A fitted model's guesses for known or invented materials.

ML-r2SCAN+rVV10 gives amorphous 57.3SiO2·30.3HfO2·12.4La2O3 (remark: a learned potential made the glass) a formation energy of -3.4 eV/atom.
ML-r2SCAN+rVV10 predicts that amorphous 81.7HfO2·18.3Sc2O3 (remark: a learned potential made the glass) has a formation energy of -3.8 eV/atom.